* B-ended rhombohedral MoB2-structured molybdenum diboride (0001)/iron(110) interface: ML-r2SCAN+rVV10 (remark: this method failed a lab check) interfacial cleavage energy 4.71 J/m2
* rock salt-structured niobium carbide (110)/cadmium(0001) interface: ML-r2SCAN+rVV10 (remark: this method failed a lab check) interfacial cleavage energy 2.18 J/m2
* Ta-ended ε-Fe2N-structured ditantalum nitride (0001)/Pt3Sn(111) interface: ML-r2SCAN+rVV10 (remark: this method failed a lab check) interfacial cleavage energy 5.09 J/m2
* fluorite-structured strontium fluoride (111)/barium(110) interface: ML-r2SCAN+rVV10 (remark: this method failed a lab check) interfacial cleavage energy 0.38 J/m2
* tugarinovite-structured molybdenum dioxide (010)/bismuth(0001) interface: ML-r2SCAN+rVV10 (remark: this method failed a lab check) interfacial cleavage energy 0.37 J/m2
* wolframite-structured zinc tungstate (010)/iridium(001) interface: ML-r2SCAN+rVV10 (remark: this method failed a lab check) interfacial cleavage energy 1.15 J/m2
* zirconia(210) (polar orthorhombic hafnia type)/beryllium(0001) interface: ML-r2SCAN+rVV10 (remark: this method failed a lab check) interfacial cleavage energy 1.18 J/m2
* molybdenum disilicide-structured molybdenum disilicide (110)/lead(001) interface: ML-r2SCAN+rVV10 (remark: this method failed a lab check) interfacial cleavage energy 1.37 J/m2
* tugarinovite-structured molybdenum dioxide (−101)/platinum(111) interface: ML-r2SCAN+rVV10 (remark: this method failed a lab check) interfacial cleavage energy 1.29 J/m2
* S-ended 211 MAX-structured Ti2SC(0001)/scandium trialuminide (111) interface: ML-r2SCAN+rVV10 (remark: this method failed a lab check) interfacial cleavage energy 1.92 J/m2
* C40-structured niobium disilicide (0001)/iridium(111) interface: ML-r2SCAN+rVV10 (remark: this method failed a lab check) interfacial cleavage energy 5.44 J/m2
* hafnium oxide (001) (baddeleyite type)/potassium(110) interface: ML-r2SCAN+rVV10 (remark: this method failed a lab check) interfacial cleavage energy 0.65 J/m2